Properties predicted by machine learning for materials that may not exist.

| Formula | Functional | Mass density (ρ) [g/cm3] |
|---|---|---|
| non-crystalline SiScON (21.5 at.% Si, 16.2 at.% Sc, 52.3 at.% O and 10 at.% N) | an ML model of a learned potential | 3.0 |
| non-crystalline Si–Sb–Te–S (6 at.% Si, 4 at.% Sb, 16 at.% Te and 74 at.% S) | an ML model of a learned potential | 2.9 |
| non-crystalline Ge–Te (41 at.% Ge and 59 at.% Te) | an ML model of a learned potential | 5.4 |
| non-crystalline Ga-La-O (cation ratio Ga:La = 85:15) | an ML model of a learned potential | 4.6 |
| non-crystalline As–Sb–Te–Se (4 at.% As, 10 at.% Sb, 17 at.% Te and 69 at.% Se) | an ML model of a learned potential | 4.8 |
| non-crystalline SiTaAlON (22.7 at.% Si, 7.4 at.% Ta, 3.7 at.% Al, 59.6 at.% O and 6.6 at.% N) | an ML model of a learned potential | 3.5 |
| amorphous Si57Al43 oxynitride with 20% N | an ML model of a learned potential | 2.7 |
| non-crystalline SiTaON (19 at.% Si, 15.6 at.% Ta, 42.5 at.% O and 22.9 at.% N) | an ML model of a learned potential | 5.0 |
| amorphous Si88Sc12 oxide | an ML model of a learned potential | 2.3 |
| non-crystalline MgSiTaON (21.7 at.% Mg, 18.4 at.% Si, 1.7 at.% Ta, 49.5 at.% O and 8.7 at.% N) | an ML model of a learned potential | 3.1 |
| non-crystalline Ge–As–Sb (69 at.% Ge, 7 at.% As and 24 at.% Sb) | an ML model of a learned potential | 5.2 |
| amorphous Ge48Si7Se45 | an ML model of a learned potential | 4.5 |